# Neural-network predictions (not first-principles results)

IrO2(100) (P42/mnm)/InGa3N4(010) (Cm) [wurtzite (11-20)] was studied in ML-r²SCAN+rVV10 (remark: this method failed a lab check), where its separation work equals 2.2 J m⁻². Within ML-r2SCAN meta-GGA, the (100) facet of Ti2NiIr in #225 is found to have a workfunction of 4.2 eV. Within ML-r²SCAN+rVV10, the (102) facet of Ti2CN4 in #62 is found to have an ionisation energy of 5.9 eV. Vac_{V} in Sr3VSe5 in #62 (in the growth that favours it most) was studied in ML-r²SCAN+rVV10 with HSE06 band edges (remark: further charges may be stable), where its energy of defect formation with the Fermi level at the gap centre equals 1.6 eV. Within ML-r²SCAN+D3, melt-quenched amorphous As–Sb–Se–S (40 at.% As, 20 at.% Sb, 19 at.% Se and 21 at.% S) (remark: a learned potential made the glass) is found to have an estimated energy gap excluding band tails of 1.5 eV. Ba8TeSe3S4 in #42 was studied in ML-r²SCAN and r²SCAN+rVV10, where its high-frequency dielectric constant equals 4.8. Within ML-HSE06 hybrid DFT, melt-quenched amorphous TiSiTaOx (Ti:Si:Ta = 48:40:12) (remark: a learned potential made the glass) is found to have an estimated E_gap (incl. tail states) of 4.4 eV. monolayer PtSe2 on Co(10-10) was studied in ML-r²SCAN+rVV10 with HSE06 band edges (remark: this method failed a lab check), where its φBn equals 1.1 eV. Within ML-r²SCAN+rVV10, LiZnP(110) (F-43m)/La2Si2O7(001) (P21/c) (remark: this method failed a lab check) is found to have a separation work of 1.0 J m⁻². Be2GeO4 in #31 was studied in ML-r2SCAN meta-GGA, where its estimated energy gap equals 4.8 eV. NbLa3W6O24 in #1 was studied in ML-HSE06 hybrid DFT, where its estimated energy gap equals 1.6 eV. amorphous As47Se45Al8 was studied in ML-r²SCAN+rVV10 (remark: a learned potential made the glass), where its density equals 4.4 g/cc. the a-Ti0.8B0.2O1.9/3C-SiC interface was studied in ML-r²SCAN with hybrid band edges (remark: a learned potential made the glass; this method failed a lab check), where its CBO (insulator relative to the semiconductor) equals 0.9 eV. Within ML-r2SCAN meta-GGA, a-Fe–Hf–Si (89 at.% Fe, 5 at.% Hf and 6 at.% Si) (remark: a learned potential made the glass; the modulus is about 15% above a fully relaxed glass's) is found to have a Young's modulus of 145 GPa. amorphous B48Ti29Zr23 oxide was studied in ML-r²SCAN+rVV10 (remark: a learned potential made the glass), where its density equals 3.5 g/cc. Within ML-r²SCAN+rVV10, ZrMoSi2N4 in #194 is found to have a bulk modulus K of 235 GPa.